Estimates for ideal, clean interfaces

{"compound": "β-Mn-type Mo3Al2C(100) covered by L12 PaIr3(110)", "method": "estimated r²SCAN+rVV10", "ideal work of separation [J/m^2]": 4.7}
{"compound": "Fm-3m Ca(100) on P-6m2 LiPd(10-11)", "method": "estimated r²SCAN+rVV10", "ideal work of separation [J/m^2]": 1.63}